Learned estimates of DFT results for possibly hypothetical materials (not simulated directly)

With ML-r2SCAN+rVV10, we obtain for Nb4AlC3 (0001) on top of PrSF (001) (remark: this method failed a lab check) an ideal work of separation of 2.14 J/m².

Calculations on K3TiTa3O11 in C222_1 (temperature: 300) with ML-r2SCAN yield an isotopically pure average lattice thermal conductivity at 300 K (r2SCAN, BTE) of 2.40 W m⁻¹ K⁻¹.

With ML-r2SCAN, we obtain for Ti–Te–S glass (13 at.% Ti, 68 at.% Te and 19 at.% S) (remark: a learned potential made the glass) a static relative permittivity of 30.7.

With ML-HSE06, we obtain for Mg3AsN in P4/mbm an optical dielectric constant of 8.3.

Calculations on the Ag (100)/ML MoTe2 junction with ML-r2SCAN+rVV10 with HSE06 band edges (remark: this method failed a lab check) yield an E_c − E_F at the interface of 0.47 eV.

Calculations on Ge–Sb–Se glass (18 at.% Ge, 11 at.% Sb and 71 at.% Se) with ML-r2SCAN (remark: a learned potential made the glass) yield a static relative permittivity of 11.0.

With ML-RPBE, we obtain for the (1 1 4) surface plane of Ni4Pt3Ga in I4/mmm an E_ads(H) from RPBE of -0.46 eV.

With ML-HSE06, we obtain for LaHS in P-6m2 an estimated band gap E_g of 2.82 eV.

Calculations on the (1 0 3) surface plane of MnV2Zn3Te3 in I4_1/amd with ML-r2SCAN+rVV10 yield a vacuum work function of 4.24 eV.

With ML-r2SCAN, we obtain for SePtGa2 in P2_1/m an estimated band gap E_g of 0.00 eV.

Calculations on a film of ScPd3 (110) on Y2SiO5 (11-1) with ML-r2SCAN+rVV10 with HSE06 band edges (remark: this method failed a lab check) yield an E_c − E_F at the interface of 2.15 eV.

With ML-r2SCAN+rVV10, we obtain for Sr3Pd2 in C2/m an estimated band gap E_g of 0.00 eV.